Output of a DFT surrogate for known or invented materials (not simulated directly).

[ML-r2SCAN] CaHf6Co16SiNi9 (space group F222), neutral missing Ni atom (VNi), Ni-rich growth conditions: defect formation energy = 1.16 eV
[ML-r2SCAN with HSE06's shift] melt-quenched amorphous Hf0.56Zr0.34Sr0.1O1.9 (remark: a learned potential made the glass; this method failed a lab check): estimated Tauc gap energy ET = 5.31 eV
[ML-r2SCAN] DyNi4As2 (space group P42/mnm), (110) surface: E_vac − EF = 3.96 eV
[ML-r2SCAN+rVV10] Pt3Sn(111) on Mo2C(101) (ζ-Fe2N structure) (remark: this method failed a lab check): work of separation = 3.57 J/m^2
[ML-r2SCAN] La6HfSc (space group Fmm2): G = 17.1 GPa
[ML-r2SCAN with HSE06 band edges] KSr3RuO6 (space group R-3c), interstitial O (remark: further charges may be stable): charge-state transition level (+1/0) referenced to the VBM = 0.76 eV
[ML-r2SCAN+rVV10 with HSE06 band edges] niobium diselenide (0001)/gallium antimonide (100) (remark: this method failed a lab check): electron injection barrier = 0.69 eV
[ML-r2SCAN+rVV10 with HSE06 band edges] monolayer MoS2 on ZrTe2 (remark: this method failed a lab check): electron injection barrier = 0.82 eV
[ML-r2SCAN] ScNb5C3 (space group C2/m): intraband plasma energy at the r2SCAN level = 3.03 eV
[ML-r2SCAN] Na4Ce3MnS8 (space group R-3m), (0001) surface: surface energy = 0.47 J/m^2
[ML-r2SCAN] melt-quenched amorphous Ta0.65Y0.22W0.13O2.345 (remark: a learned potential made the glass): dielectric constant κ (static) = 17.0
[ML-r2SCAN] WSi3Ir2Al4 (space group P4mm): estimated energy gap = 0.00 eV